Surrogate-model predictions

Crystal & Method & Remark & Work of separation [J/m²] \\
\hline
Fd-3m Bi2Ru2O7(100) on R-3m B(01-12) & ML-predicted r2SCAN+rVV10 & this method failed a lab check: work of separation & 4.41 \\
rhombohedral BaTiO$_3$(11$\bar{2}$0) with a rhombohedral LaCuO$_3$(10$\bar{1}$4) overlayer & ML-predicted r2SCAN+rVV10 & this method failed a lab check: work of separation & 2.75 \\
tetragonal In(001) with a hexagonal NbN(10$\bar{1}$0) overlayer & ML-predicted r2SCAN+rVV10 & - & 1.33 \\
P4/mmm FePt(001) on Fm-3m CaF2(111) & ML-predicted r2SCAN+rVV10 & this method failed a lab check: work of separation & 0.69 \\
tetragonal PtS(100) with a cubic InAs(110) overlayer & ML-predicted r2SCAN+rVV10 & - & 1.23 \\
tetragonal Cu$_2$ZnGeSe$_4$(001) with an orthorhombic SiS$_2$(010) overlayer & ML-predicted r2SCAN+rVV10 & - & 0.4 \\
cubic BaF$_2$(110) with a cubic BP(100) overlayer & ML-predicted r2SCAN+rVV10 & - & 1.08 \\
orthorhombic BaSi$_2$O$_5$(100) with a cubic HfC(100) overlayer & ML-predicted r2SCAN+rVV10 & this method failed a lab check: work of separation & 0.38 \\
C2/m NbAs2(10-1) on Fd-3m LiGa(100) & ML-predicted r2SCAN+rVV10 & - & 1.54 \\
cubic Si(111) with a hexagonal Ti$_3$Al(0001) overlayer & ML-predicted r2SCAN+rVV10 & this method failed a lab check: work of separation & 3.61 \\
Bi(0001) bonded to TiO2-terminated cubic perovskite-type SrTiO$_3$(001) & ML-predicted r2SCAN+rVV10 & this method failed a lab check: a work of adhesion's change between two substrates & 0.41 \\
orthorhombic RuAs$_2$(101) with a cubic NbRuSb(100) overlayer & ML-predicted r2SCAN+rVV10 & - & 2.8 \\
monoclinic Ba$_2$TiO$_4$(010) with a tetragonal AgGaSe$_2$(103) overlayer & ML-predicted r2SCAN+rVV10 & - & 0.81 \\
trigonal Te(10$\bar{1}$0) with a tetragonal Sr$_2$Nb$_5$O$_9$(001) overlayer & ML-predicted r2SCAN+rVV10 & this method failed a lab check: work of separation & 1.03 \\
I41/amd Sn(101) on P-3m1 BaMg2As2(10-11) & ML-predicted r2SCAN+rVV10 & this method failed a lab check: work of separation & 0.71 \\
tetragonal W$_2$B(001) with a cubic Rh(100) overlayer & ML-predicted r2SCAN+rVV10 & - & 6.77 \\
orthorhombic Rb$_2$PtS$_2$(013) with a hexagonal Mg(10$\bar{1}$0) overlayer & ML-predicted r2SCAN+rVV10 & this method failed a lab check: work of separation & 0.78 \\
hexagonal GaN(11$\bar{2}$0) with a tetragonal Zr$_2$Si(101) overlayer & ML-predicted r2SCAN+rVV10 & this method failed a lab check: work of separation & 2.49 \\
orthorhombic MgSiN$_2$(100) with a tetragonal CaCrO$_4$(110) overlayer & ML-predicted r2SCAN+rVV10 & - & 1.19 \\
Pm-3m ErMg(110) on C2/c Ta6S(10-1) & ML-predicted r2SCAN+rVV10 & - & 2.8 \\
I4/mmm BaO2(001) on P63mc BeO(10-10) & ML-predicted r2SCAN+rVV10 & - & 0.51 \\
cubic KZnF$_3$(100) with a tetragonal Ni$_3$P(110) overlayer & ML-predicted r2SCAN+rVV10 & this method failed a lab check: work of separation & 0.79 \\
cubic Cs$_2$TeBr$_6$(111) with a rhombohedral Sb(0001) overlayer & ML-predicted r2SCAN+rVV10 & this method failed a lab check: work of separation & 0.23 \\
Ca(111) bonded to scheelite-type CaMoO$_4$(112) & ML-predicted r2SCAN+rVV10 & this method failed a lab check: a work of adhesion's change between two substrates & 1.55 \\
hexagonal TlInS$_2$(0001) with a cubic InSb(110) overlayer & ML-predicted r2SCAN+rVV10 & - & 0.23 \\
hexagonal CaAgAs(10$\bar{1}$0) with a cubic Ni$_3$Si(111) overlayer & ML-predicted r2SCAN+rVV10 & this method failed a lab check: work of separation & 2.41 \\
Pd(111) bonded to MnP-type PdSi(111) & ML-predicted r2SCAN+rVV10 & this method has passed no lab check, and failed one on pairs that react & 3.73 \\
tetragonal Hf$_5$Te$_4$(100) with a tetragonal CoPt(001) overlayer & ML-predicted r2SCAN+rVV10 & - & 2.35 \\
P42/mnm ZnF2(100) on Fm-3m NaF(100) & ML-predicted r2SCAN+rVV10 & - & 0.57 \\
cubic Mg$_2$Ge(110) with a monoclinic TaSb$_2$(20$\bar{1}$) overlayer & ML-predicted r2SCAN+rVV10 & this method failed a lab check: work of separation & 1.19 \\
F-43m ZnTe(100) on Fm-3m CaSe(100) & ML-predicted r2SCAN+rVV10 & - & 0.67 \\
Fm-3m Rb2Se(110) on Pnma Sb2S3(100) & ML-predicted r2SCAN+rVV10 & - & 0.49 \\